# ML estimates for possibly hypothetical materials (not calculations)

When SrCaY2O4 (P2/m) is calculated with ML-r2SCAN+rVV10, the plasma frequency ωp is 4.33 eV.
When the Zr_Te–Te_Zr double antisite in monoclinic ZrTeO3 (P2_1/c) (charge: 0) is calculated with ML-DFT (r2SCAN), the E_f (close antisite pair) is 3.21 eV.